Surrogate-model predictions

At the ML-HSE06 hybrid DFT level, Be on Zr's site next to interstitial N in HfZrO4 (Pc) (an ordered alloy) shows a binding energy E_b for Be_Zr′ + N_i•• → (Be_Zr-N_i)• (isolated defects minus complex) of 3.11 eV.

According to ML-estimated HSE06 hybrid DFT, C on O's site next to S on O's site in HfO2 (Pca21) (remark: shallow levels aren't counted) has a (0/1+) charge transition level below the CBM of 2.96 eV.

According to ML-predicted HSE06 hybrid DFT, As_O-W_Al in theta-Al2O3 (C2/m) (remark: shallow levels aren't counted) has a (2−/1−) charge transition level above the VBM of 6.34 eV.

At the estimated HSE06 hybrid DFT level, a Pd atom occupying a Si lattice site adjacent to a vanadium atom occupying a Si lattice site in 4H-SiC (P6_3mc) shows a binding energy E_b for Pd_Si′ + vanadium_Si× → (Pd_Si-vanadium_Si)′ (isolated defects minus complex) of 0.48 eV.

According to ML-predicted r2SCAN meta-GGA, interstitial Bi (Bi_i) diffusion in AlN (P6_3mc) (wurtzite, charge state -1) has a migration barrier of 1.41 eV.

According to surrogate HSE06 hybrid DFT, Ca_Si-Ga_Si in alpha-quartz SiO2 has a binding energy E_b for neutral defects (isolated defects minus complex) of 1.98 eV.

According to ML-estimated HSE06 hybrid DFT, Hf_Zn-Re_Zn in InGaZnO4 (P2/m) (alloy with ordered site occupancy) has a binding energy E_b for Hf_Zn•• + Re_Zn•••• → (Hf_Zn-Re_Zn)•••••• (isolated defects minus complex) of -1.96 eV.

At the ML-HSE06 hybrid DFT level, B_Zr-Cl_O in monoclinic ZrO2 (remark: shallow levels aren't counted) shows a (0/2+) charge transition level above the VBM of 0.89 eV.